Surrogate-model predictions

| Formula | Functional | Remark | W$_{sep}$ [J/m²] |
|---|---|---|---|
| Pm-3m Pd3Sn(111) on Pm-3m LaCd(111) | estimated r²SCAN+rVV10 | - | 2.6 |
| CsBr (110) with a ZrSiSe (001) overlayer | estimated r²SCAN+rVV10 | this method failed a lab check: work of separation | 0.3 |